Surrogate-model predictions

{"formula": "4H-SiC", "case": "Pd_Si-Al_Si pair", "xc": "ML-predicted HSE06", "binding energy (positive if they attract) (Al_Si(0) + Pd_Si(+1) → Al_Si–Pd_Si(+1)) [eV]": 0.4}
{"formula": "monoclinic HfO2", "case": "Na_i-Y_Hf pair", "xc": "ML-predicted HSE06", "remark": "shallow levels aren't counted", "transition level above valence band (-1/-2) [eV]": 5.66}